Estimates for ideal, clean interfaces

surrogate r2SCAN+rVV10 run on CoPt(001) (P4/mmm) on top of Fe3O4(100) (Fd-3m) finished: work of separation = 3 J/m²
surrogate r2SCAN+rVV10 run on Gd2BiO2(001) (I4/mmm) on top of C(100) (Fd-3m) (remark: this method failed a lab check: work of separation) finished: work of separation = 3.8 J/m²
surrogate r2SCAN+rVV10 run on P42/mnm TaO2(101) on Fm-3m InTe(111) finished: work of separation = 0.9 J/m²
surrogate r2SCAN+rVV10 run on R3m KNO3(11-20) on P21/m Y2S3(10-1) finished: work of separation = 0.6 J/m²